Machine-learning estimates, not calculations

compound	space group	case	functional	result
monoclinic zirconium dioxide	-	Co_{i}-Li_{i} associate	ML-predicted HSE	E_bind (isolated defects minus complex) for neutral pair from neutral constituents 0.7 eV
wurtzite AlN	P63mc	C on Al's site next to C on Al's site	ML-HSE	E_bind (isolated defects minus complex) for C_{Al}^{-} + C_{Al}^{+} → (C_{Al}–C_{Al})^{0} 3.32 eV